ML estimates for possibly hypothetical materials:

ML-r2SCAN+rVV10 predicts that non-crystalline Ag31Ge4Se56Te9 (remark: a learned potential made the glass) has a formation energy relative to the pure elements of 0.0 eV atom⁻¹.

ML-r2SCAN+rVV10 gives non-crystalline 39Nb2O5–34Bi2O3–27Ta2O5 (mol%) (remark: a learned potential made the glass) a formation energy relative to the pure elements of -2.5 eV atom⁻¹.